Properties predicted by machine learning for real and hypothetical materials (not calculations).

crystal	functional	remark	work of separation (WoS) [J/m²]
LiOH(001) (P4/nmm)/Si₃N₄(101̄0) (P31c)	ML-r2SCAN+rVV10	this method failed a lab check	1.59
SrRuO₃(010) (Pnma)/Ba₂Nb₅O₉(001) (P4/mmm)	ML-r2SCAN+rVV10	this method failed a lab check	3.57